ML-r2SCAN+rVV10 gives the bismuth selenide monolayer/gold(110) interface a work per unit area to rigidly separate the interface of 0.82 J/m². ML-r2SCAN+rVV10 gives the hafnium disulfide monolayer/ruthenium(11-20) interface a work per unit area to rigidly separate the interface of 2.78 J/m². ML-r2SCAN+rVV10 gives the palladium disulfide monolayer/tantalum carbide (100) interface a work per unit area to rigidly separate the interface of 1.19 J/m². ML-r2SCAN+rVV10 predicts that the WSSe monolayer (Se side down)/cobalt(0001) interface has a work per unit area to rigidly separate the interface of 0.94 J/m². ML-r2SCAN+rVV10 predicts that monolayer α-In2Se3 (tetrahedral In down) on Nb(110) has a work per unit area to rigidly separate the interface of 5.50 J/m². ML-r2SCAN+rVV10 predicts that the bismuth oxybromide monolayer/copper(111) interface has a work per unit area to rigidly separate the interface of 0.43 J/m². ML-r2SCAN+rVV10 predicts that the germanium monosulfide monolayer/platinum(110) interface has a work per unit area to rigidly separate the interface of 3.66 J/m². ML-r2SCAN+rVV10 gives the zirconium disulfide monolayer/purple plague (111) interface a work per unit area to rigidly separate the interface of 1.03 J/m². ML-r2SCAN+rVV10 gives monolayer PtS2 on Co(0001) a work per unit area to rigidly separate the interface of 1.61 J/m². ML-r2SCAN+rVV10 gives the bismuth selenide monolayer/tungsten(110) interface a work per unit area to rigidly separate the interface of 4.90 J/m². ML-r2SCAN+rVV10 predicts that the α-In2Se3 monolayer (tetrahedral indium down)/gold(111) interface has a work per unit area to rigidly separate the interface of 0.51 J/m². ML-r2SCAN+rVV10 gives the gallium telluride monolayer/platinum ditelluride interface a work per unit area to rigidly separate the interface of 0.24 J/m². ML-r2SCAN+rVV10 predicts that monolayer TiS3 on Fe(110) has a work per unit area to rigidly separate the interface of 3.70 J/m². ML-r2SCAN+rVV10 gives the tungsten disulfide monolayer/iridium oxide (110) interface a work per unit area to rigidly separate the interface of 0.55 J/m². ML-r2SCAN+rVV10 predicts that the tin selenide monolayer/niobium(110) interface has a work per unit area to rigidly separate the interface of 4.10 J/m². ML-r2SCAN+rVV10 predicts that the MoSSe monolayer (Se side down)/ruthenium aluminide (110) interface has a work per unit area to rigidly separate the interface of 1.33 J/m². ML-r2SCAN+rVV10 predicts that the bismuth oxyiodide monolayer/silver(100) interface has a work per unit area to rigidly separate the interface of 0.50 J/m². ML-r2SCAN+rVV10 predicts that the antimonene monolayer/rhenium(10-10) interface has a work per unit area to rigidly separate the interface of 3.23 J/m². ML-r2SCAN+rVV10 gives the antimonene monolayer/Nb2CS2 interface a work per unit area to rigidly separate the interface of 0.30 J/m². ML-r2SCAN+rVV10 predicts that monolayer PtTe2 on W(110) has a work per unit area to rigidly separate the interface of 1.98 J/m². ML-r2SCAN+rVV10 predicts that monolayer HfSe2 on Tl(0001) has a work per unit area to rigidly separate the interface of 0.55 J/m². ML-r2SCAN+rVV10 predicts that the bismuth selenide monolayer/AuIn2(111) interface has a work per unit area to rigidly separate the interface of 0.50 J/m². ML-r2SCAN+rVV10 predicts that the MoSSe monolayer (S side down)/Cu3Au(111) interface has a work per unit area to rigidly separate the interface of 0.85 J/m². ML-r2SCAN+rVV10 predicts that the tungsten diselenide monolayer/ruthenium(11-20) interface has a work per unit area to rigidly separate the interface of 1.42 J/m². ML-r2SCAN+rVV10 gives monolayer HfSe2 on RuAl(110) a work per unit area to rigidly separate the interface of 1.21 J/m². ML-r2SCAN+rVV10 predicts that monolayer GaTe on ZrSiSe has a work per unit area to rigidly separate the interface of 0.28 J/m². ML-r2SCAN+rVV10 gives the antimonene monolayer/silver(100) interface a work per unit area to rigidly separate the interface of 0.89 J/m². ML-r2SCAN+rVV10 gives the tungsten disulfide monolayer/titanium nitride (110) interface a work per unit area to rigidly separate the interface of 1.10 J/m². ML-r2SCAN+rVV10 predicts that the bismuth selenide monolayer/scandium(0001) interface has a work per unit area to rigidly separate the interface of 5.70 J/m². ML-r2SCAN+rVV10 gives the MoSSe monolayer (S side down)/tin(100) interface a work per unit area to rigidly separate the interface of 0.44 J/m². ML-r2SCAN+rVV10 gives monolayer SnSe on NiSi2(110) a work per unit area to rigidly separate the interface of 0.68 J/m². ML-r2SCAN+rVV10 gives the indium monoselenide monolayer/rhenium(10-10) interface a work per unit area to rigidly separate the interface of 4.04 J/m².